Formula  Symmetry  System  Theory  Remark  Result
NaCaWReO8  I-4  -  ML-HSE  -  estimated band gap 4.68 eV
amorphous germanium bismuth oxide (Bi/(Ge+Bi) = 0.33)  -  -  ML-r2SCAN with HSE06's shift  a learned potential made the glass; this method failed a lab check  estimated Tauc band gap 4.24 eV
GeAl6Sn2  C2/m  -  ML-r²SCAN  -  Drude plasma frequency 7.82 eV
chromium titanium telluride CrTi2Te6  C2/m  (010) facet  ML-RPBE  -  RPBE adsorption energy of S 0.03 eV
lanthanum chromium tin selenide La3CrSnSe7  P63  Zr-on-La substitution  ML-HSE  further charges may be stable  transition level ε(+/0) measured from the VBM 1.25 eV
GaAsSb (Sb content 68.75%)–InAsP (P content 93.75%) heterointerface on InP(001)  -  -  ML-HSE06+SOC  this method failed a lab check  conduction band discontinuity ΔEc (positive if higher in InAs0.0625P0.9375) -0.29 eV
Ga in Ti at 550 K  -  -  ML-r²SCAN  -  ΔG_seg (bulk → GB) -0.24 eV
SrZr0.5Ti0.5O3–SrTiO3 heterointerface on SrTiO3(001)  -  -  an ML model of a dielectric-dependent hybrid+SOC  this method failed a lab check  valence band discontinuity ΔEv (positive if higher in SrZr0.5Ti0.5O3) -0.50 eV
CsKPb2Cl6  R3  -  ML-r2SCAN+rVV10  -  average electron effective mass 0.77 m₀
AlGaSb (Al content 68.75%)–InGaAs (In content 81.25%) heterointerface on InAs(001)  -  -  ML-HSE06+SOC  this method failed a lab check  conduction band discontinuity ΔEc (positive if higher in In0.8125Ga0.1875As) -1.35 eV
yttrium molybdenum nitride YMoN2  Pnma  (001) facet  ML-r²SCAN  -  specific surface energy 2.02 J m⁻²
Pnma Nb2C(100) on Imma Zn2SnO4(010) [spinel (110)]  -  -  ML-r2SCAN+rVV10  this method failed a lab check  interfacial work of separation 4.19 J m⁻²
gallium selenide GaSe2  P-3m1  -  ML-r2SCAN+rVV10  -  average linear thermal expansion coefficient at room temperature 16.9 10⁻⁶/K
Tl(0001) on SiC(110) (zinc blende structure)  -  -  ML-r2SCAN+rVV10 with HSE06 band edges  -  barrier height ΦBn 0.57 eV
Rh2Ir5GeB2  P4/mbm  (110) facet  ML-r²SCAN  -  r2SCAN Ead(CO) -2.05 eV
amorphous hafnium zirconium lanthanum oxide (Zr/(Hf+Zr+La) = 0.42, La/(Hf+Zr+La) = 0.1)  -  -  ML-r2SCAN+rVV10  a learned potential made the glass  E 135 GPa
bismuth tin selenide Bi2SnSe4  R-3m  -  ML-r2SCAN+rVV10  without LO-TO splitting  highest-frequency Γ mode without LO–TO splitting 176 cm-1
amorphous Ta45Cu18Zr14B23  -  -  ML-r²SCAN  a learned potential made the glass  ΔEf -0.09 eV per atom
Fm-3m PbS(110) on Fm-3m Rh2P(111)  -  -  ML-r2SCAN+rVV10  this method failed a lab check  interfacial work of separation 1.44 J m⁻²
K3Cr2Mo4H3O21  P4mm  (101) facet  ML-r²SCAN  -  ionisation energy 6.85 eV
La10Mg2Zn7In8Pd4  C2  pair of In_Pd and Pd_In antisite defects, charge: 0  ML-r²SCAN  -  swap energy ΔE_swap for two nearby atoms 0.51 eV
Al0.5625Ga0.4375As0.9375Sb0.0625–InAlAs (In content 43.75%) heterointerface on GaAs(001)  -  -  ML-HSE06+SOC  this method failed a lab check  conduction band discontinuity ΔEc (positive if higher in In0.4375Al0.5625As) -0.16 eV
titanium technetium telluride TiTc2Te  Fm-3m  -  ML-r²SCAN  -  average linear thermal expansion coefficient at room temperature 7.9 10⁻⁶/K
Pd4ZnIr intermetallic  Pnma  (114) facet  ML-RPBE  -  RPBE Ead(CO) -1.80 eV
amorphous S-Se-Sb-As (16 at.% Se, 12 at.% Sb and 4 at.% As, balance S)  -  -  ML-HSE  a learned potential made the glass  estimated gap without tail states 2.27 eV
amorphous Nb-Hf-C (14 at.% Hf and 4 at.% C, balance Nb, density 2.309 g/cm³)  -  -  ML-r2SCAN+rVV10  a learned potential made the glass  ΔEf 0.21 eV per atom
SrHfO3–KNbO3 heterointerface on SrTiO3(001)  -  -  an ML model of a dielectric-dependent hybrid+SOC  this method failed a lab check  conduction band discontinuity ΔEc (positive if higher in KNbO3) -3.12 eV
AuPd5 intermetallic  P6/mmm  (0001) facet  ML-GGA-PBEsol  -  specific surface energy 1.59 J m⁻²
Li2CdSiSe4  Pmn21  neutral Se vacancy, Se-rich  ML-r2SCAN+rVV10  -  E_form 2.76 eV
barium tetragermanate  Pc  O vacancy  ML-DD-RSH-CAM  further charges may be stable  transition level ε(0/-) measured from the VBM 6.38 eV
PdZn on top of diamond(111)  -  -  ML-r²SCAN  -  γ_int 4.24 J m⁻²
lanthanum ruthenium germanide La7Ru2Ge2  Imm2  -  ML-r²SCAN  -  formation enthalpy -0.51 eV per atom